Estimated by a model fitted to DFT

Compound & Theory & Remark & Interfacial work of separation [J/m^2] \\
\hline
MoO₂(101̄) [P2₁/c] with a Fe(100) [Im3̄m] overlayer & ML-r2SCAN+rVV10 & - & 2.54 \\
Ti₃Al(101̄0) [P6₃/mmc] with a Mn₂Au(001) [I4/mmm] overlayer & ML-r2SCAN+rVV10 & - & 3.7 \\
WS₂(0001) [P6₃/mmc] with an Y₂Si₂O₇(110) [C2/m] overlayer & ML-r2SCAN+rVV10 & - & 0.3 \\
Pd₁₃Te₃(100) [Fd3̄m] with a CrO₂(100) [P4₂/mnm] overlayer & ML-r2SCAN+rVV10 & - & 1.64 \\
PbF₂(111) [Fm3̄m] with a VN(100) [Fm3̄m] overlayer & ML-r2SCAN+rVV10 & this method failed a lab check: work of separation & 0.76 \\
WSi₂(110) [I4/mmm] with a Cu₃Al(100) [Pmmn] overlayer & ML-r2SCAN+rVV10 & - & 3.6 \\
PaAs₂(001) [P4/nmm] with a ScPt₃(100) [Pm3̄m] overlayer & ML-r2SCAN+rVV10 & - & 3.3 \\
MoB₂(101̄4) [R3̄m] with a VTc(100) [Pm3̄m] overlayer & ML-r2SCAN+rVV10 & - & 4.61 \\